ML-DFT-HSE06 predicts that Sn2CrTaO6 (001) (Fddd, orthorhombic) (from the bulk band edges) has a valence band maximum below the vacuum level of 5.3 eV. ML-r²SCAN+rVV10 predicts that C0.87N0.07Si0.06 glass (density 2.418 g/cm³) (remark: a learned potential made the glass) has a formation energy E_f of 0.5 eV/atom. ML-DFT-HSE06 gives C23H28VO3P (P1, triclinic) an estimated bandgap of 3.8 eV. ML-DFT-r2SCAN gives Cs2Na6In3Ge (I4/mmm, tetragonal) a resistivity ρ at 300 K of 73 uOhm cm. ML-r²SCAN+U+rVV10 predicts that Rb2NaTiO6 (Immm, orthorhombic) has a m_h of 6 m_e. ML-r²SCAN+rVV10 gives NiAl(110)/ML PtS2 an unrelaxed W_sep of 1.4 J/m^2. an ML model of the study of adsorption in HSE06+D4 (starting from r²SCAN's structures) predicts that Ni6ZnGa5 (0001) (P-6m2, hexagonal) has a HSE06-D4 adsorption energy of CO of -1.9 eV. ML-r²SCAN+rVV10 predicts that a tetragonal LaOBr(001)/cubic Li2AgSb(110) stack (remark: this method failed a lab check) has an ideal work of separation (W_sep) of 0.3 J/m^2.